Estimated by a model fitted to DFT

Formula  Method  Remark  Result
Pbam Ti9Se2(010) on Cmcm TiSi2(010)  ML-estimated r²SCAN+rVV10  -  ideal work of separation (W<sub>sep</sub>) 3.03 J m⁻²
PbWO<sub>4</sub>(101)/Na(110) interface  ML-estimated r²SCAN+rVV10  this method failed a lab check: a work of adhesion's change between two substrates  separation work 0.84 J m⁻²
NiSb(10-11)/ZrTe<sub>3</sub>(001) interface  ML-estimated r²SCAN+rVV10  -  ideal work of separation (W<sub>sep</sub>) 1.39 J m⁻²
rhombohedral CuAlO<sub>2</sub>(01-12)/Ba<sub>3</sub>MgNb<sub>2</sub>O<sub>9</sub>(10-12) interface  ML-estimated r²SCAN+rVV10  -  ideal work of separation (W<sub>sep</sub>) 1.27 J m⁻²